- amorphous Si56Al24B20 oxynitride with 33% N: ML-DFT (r2SCAN) (remark: a learned potential made the glass) static relative permittivity εr 5.92
- a-B-N-H-C (32 at.% N, 24 at.% H and 8 at.% C, balance B, density 1.921 g/cm³): ML-DFT (r2SCAN) (remark: a learned potential made the glass) static relative permittivity εr 5.42
- amorphous Si72Y20Co8 oxynitride with 61% N: ML-DFT (r2SCAN) (remark: a learned potential made the glass) static relative permittivity εr 10.7
- amorphous Al44Zn35Ga21 oxide: ML-DFT (r2SCAN) (remark: a learned potential made the glass) static relative permittivity εr 10.1
- a-Hf0.55Lu0.29Al0.09Ta0.07O1.845: ML-DFT (r2SCAN) (remark: a learned potential made the glass) static relative permittivity εr 17.1
- amorphous Al92Fe8 oxide: ML-DFT (r2SCAN) (remark: a learned potential made the glass) static relative permittivity εr 9.0
- amorphous Ta88Ti9Si3 oxide: ML-DFT (r2SCAN) (remark: a learned potential made the glass) static relative permittivity εr 19.0
- a-Si0.56P0.44O2.22: ML-DFT (r2SCAN) (remark: a learned potential made the glass) static relative permittivity εr 4.32
- amorphous P78Se22 oxide: ML-DFT (r2SCAN) (remark: a learned potential made the glass) static relative permittivity εr 6.92
- a-Lu0.66Ta0.34O1.84: ML-DFT (r2SCAN) (remark: a learned potential made the glass) static relative permittivity εr 16.6
- a-Al0.49Si0.23Ge0.17Y0.11O1.7: ML-DFT (r2SCAN) (remark: a learned potential made the glass) static relative permittivity εr 8.1
- a-La0.68Hf0.24Al0.08O1.62: ML-DFT (r2SCAN) (remark: a learned potential made the glass) static relative permittivity εr 23.5
- a-SrSiZrAlOxNy (Sr:Si:Zr:Al = 27:26:24:23, O:N = 56:44): ML-DFT (r2SCAN) (remark: a learned potential made the glass) static relative permittivity εr 13.5
- a-SiAlZrBOxNy (Si:Al:Zr:B = 34:30:26:10, O:N = 56:44): ML-DFT (r2SCAN) (remark: a learned potential made the glass) static relative permittivity εr 11.9
- amorphous Al67La23Ti10 oxide: ML-DFT (r2SCAN) (remark: a learned potential made the glass) static relative permittivity εr 13.8
- a-Ge0.18As0.41Se0.41: ML-DFT (r2SCAN) (remark: a learned potential made the glass) static relative permittivity εr 11.7